Estimated by a model fitted to DFT

compound & functional & remark & work of separation [J/m²] \\
\hline
tetragonal Ta3B2 (100) covered by cubic MgAu (110) & estimated r2SCAN+rVV10 & - & 2.79 \\
tetragonal NbAs (103) covered by CsCl-type ThTe (110) & estimated r2SCAN+rVV10 & - & 1.91 \\
cubic ZrRh3 (111) covered by rhombohedral Bi (01-12) & estimated r2SCAN+rVV10 & - & 2.66 \\
orthorhombic BaTiO3 (010) covered by orthorhombic LaScO3 (100) & estimated r2SCAN+rVV10 & - & 2.74 \\
Pm-3n Nb3Ge(100) on I41/amd Zr9S2(101) & estimated r2SCAN+rVV10 & - & 3.8 \\
orthorhombic IrSi (011) covered by fcc Rh (111) & estimated r2SCAN+rVV10 & - & 3.99 \\
cubic BaTe (100) covered by tetragonal Y2BiO2 (001) & estimated r2SCAN+rVV10 & this method failed a lab check: work of separation & 0.78 \\
hexagonal Co (0001) covered by cubic SrHg (111) & estimated r2SCAN+rVV10 & - & 2.09 \\
tetragonal Ba2ZrO4 (001) covered by L12 CuAu3 (111) & estimated r2SCAN+rVV10 & this method failed a lab check: work of separation & 0.83 \\
Ca (001)/fluorite-type ThO2 (110) interface & estimated r2SCAN+rVV10 & this method failed a lab check: a work of adhesion's change between two substrates & 0.83 \\
cubic C (110) covered by CsCl-type NdCd (100) & estimated r2SCAN+rVV10 & this method failed a lab check: work of separation & 3.76 \\
P6422 TaSi2(0001) on P4/nmm LaCuOS(001) & estimated r2SCAN+rVV10 & this method failed a lab check: work of separation & 2.25 \\